Estimated by a model fitted to DFT

Within ML-r2SCAN+rVV10, the PbF₂(110) (fluorite structure)/Fe(110) interface (remark: this method failed a lab check: a work of adhesion's change between two substrates) is found to have a work of interfacial separation per unit area of 1.01 J m⁻².

Within ML-r2SCAN+rVV10, a film of Fd3̄m LiZn(111) on P6₃/mmc Cr₂AlC(0001) is found to have an interface separation energy of 2.79 J m⁻².

a film of Pm3̄m FeRh(100) on P2₁3 OsSi(100) was studied in ML-r2SCAN+rVV10 (remark: this method failed a lab check: work of separation), where its interface separation energy equals 4.48 J m⁻².

Within ML-r2SCAN+rVV10, a film of I4/mmm NbPd₃(001) on I4/mcm Ir₃Si(101) is found to have an interface separation energy of 5.33 J m⁻².

Within ML-r2SCAN+rVV10, a film of R3̄m PtCoO₂(112̄0) on Im3̄m Ra(110) is found to have an interface separation energy of 2.53 J m⁻².

a film of Immm CsS(011) on R3̄m KNdS₂(101̄4) was studied in ML-r2SCAN+rVV10, where its interface separation energy equals 0.29 J m⁻².

Within ML-r2SCAN+rVV10, Fm-3m Al(111) on P63/mmc Ho(10-11) is found to have an interface separation energy of 2.5 J m⁻².

Within ML-r2SCAN+rVV10, a film of P4₂/nmc HfO₂(001) on Ima2 Ca₂Al₂O₅(010) is found to have an interface separation energy of 2.09 J m⁻².